# Predictions of a model fitted to DFT

1. Au1 Pd1 Ta1 (Imm2): ML-DFT (r2SCAN) reflectivity for light of wavelength 633 nm 51.5 %
2. Ga1 Pd2 Sc3 (P4/mmm): ML-DFT (r2SCAN) imaginary part of the dielectric constant due to interband transitions at 1.25 eV 19.5